Task: estimate the ML-r²SCAN+rVV10 result for amorphous Al83Si10Y7 oxide (remark: a learned potential made the glass).
Answer: density 3.26 g/cm³